These calculated values have been blurred a little, so none is exact.

The approximate r2SCAN+rVV10 result for the work per unit area to rigidly separate the interface of 1L-MoSe2/W (111) is 2.0 J m⁻².
Evaluating the work per unit area to rigidly separate the interface for monolayer phosphorene on Ag(111) with approximate r2SCAN+rVV10 gives about 0.24 J m⁻².
Approximate r2SCAN puts the unrelaxed W_ad for Bi3Ta on amorphous Al2O3 (remark: a learned potential made the glass) at about 0.1 J m⁻².
Using approximate r2SCAN+rVV10, we find that the work per unit area to rigidly separate the interface for monolayer WSSe (S side down) on Ag(100) is about 1.16 J m⁻².
The unrelaxed W_ad that approximate r2SCAN assigns to largely disordered Pb on top of a-Al2O3, interfacial oxygen 7 nm⁻² (remark: a learned potential made the glass) is 3.3 J m⁻².
The approximate r2SCAN+rVV10 number for the work per unit area to rigidly separate the interface of 1L-GaS/1T-TaSe2 is about 0.1 J m⁻².
Within approximate r2SCAN+rVV10, the work per unit area to rigidly separate the interface for monolayer GaSe on Cu(110) comes to 1.03 J m⁻².
Applied to monolayer ZrSe3 on ZrSiSe, approximate r2SCAN+rVV10 gives the work per unit area to rigidly separate the interface as about 0.16 J m⁻².
The approximate r2SCAN+rVV10 value of the work per unit area to rigidly separate the interface for 1L-TiS3/In (101) is 0.82 J m⁻².
In the approximate r2SCAN description of Hf on top of a-Al2O3 (remark: a learned potential made the glass), the unrelaxed W_ad is 3.73 J m⁻².
At the approximate r2SCAN level, the unrelaxed W_ad for Al3Ru on top of a-Al2O3 (remark: a learned potential made the glass) is about 1.83 J m⁻².
The work per unit area to rigidly separate the interface that approximate r2SCAN+rVV10 assigns to 1L-PdSe2/Ti (0001) (remark: the sheet didn't stay whole) is about 5.09 J m⁻².
For crystalline Ta3HfC4 on amorphous HfO2 with 7 O/nm² between them (remark: a learned potential made the glass), the unrelaxed W_ad at the approximate r2SCAN level of theory is about 3.07 J m⁻².
For crystalline YZrN2 on top of a-ZrO2, interfacial oxygen 7 nm⁻² (remark: a learned potential made the glass), we find the approximate r2SCAN unrelaxed W_ad to be 3.4 J m⁻².
